compound & symmetry & case & functional & remark & (0/-) level relative to the valence band maximum [eV] \\
\hline
AgSO$_{3}$F & P2$_{1}$ & O antisite on the F site & ML-DD-RSH-CAM & further charges may be stable & 2.92 \\
SnTe & Pnma & Sb incorporated on the Te sublattice & ML-HSE06 & further charges may be stable & 0.00 \\
Pb$_{3}$Li$_{14}$Rb$_{2}$O$_{14}$ & Immm & N incorporated on the O sublattice & ML-HSE06 & further charges may be stable & 1.92 \\
ordered Mg$_{0.75}$Hg$_{0.25}$Se & Cmmm & Br incorporated on the Se sublattice & ML-HSE06 & further charges may be stable & 1.49 \\
SnS$_{2}$ & P4$_{2}$/nmc & vacancy on the S sublattice & ML-r2SCAN+rVV10 with HSE06 band edges & further charges may be stable & 1.67 \\
InP & F$\bar{4}$3m & Be incorporated on the In sublattice & ML-HSE06 & further charges may be stable & 0.03 \\
GeS$_{2}$ & P4$_{2}$/nmc & Al incorporated on the Ge sublattice & ML-HSE06 & further charges may be stable & 0.55 \\
ZnLaBTeS$_{3}$ & P2$_{1}$/c & vacancy on the Zn sublattice & ML-DD-RSH-CAM & further charges may be stable & 0.62 \\
CuLuCaSeS$_{2}$ & Cmcm & vacancy on the Lu sublattice & ML-r2SCAN+rVV10 with HSE06 band edges & further charges may be stable & 0.20 \\
Cu2CdSiTe2S2 & Fmm2 & P on Si's site & ML-HSE06 & further charges may be stable & 0.92 \\
Sc$_{7}$Y$_{4}$Na$_{9}$Te$_{21}$ & P2$_{1}$/c & Pd incorporated on the Te sublattice & ML-DD-RSH-CAM & further charges may be stable & 0.89 \\
V$_{2}$Bi$_{2}$BaO$_{7}$F$_{2}$ & P$\bar{1}$ & vacancy on the Ba sublattice & ML-HSE06 & further charges may be stable & 0.46 \\
MgGeO$_{3}$ & C2/c & Fe incorporated on the Mg sublattice & ML-r2SCAN with HSE06 band edges & further charges may be stable & 4.95 \\
TlCdN$_{3}$O$_{6}$ & R3 & I incorporated on the O sublattice & ML-r2SCAN with HSE06 band edges & further charges may be stable & 2.23 \\
NbS$_{3}$ & P2$_{1}$/c & F incorporated on the S sublattice & ML-HSE06 & further charges may be stable & 0.73 \\
ZnGeO$_{3}$ & R3c & Se incorporated on the O sublattice & ML-HSE06 & further charges may be stable & 4.00 \\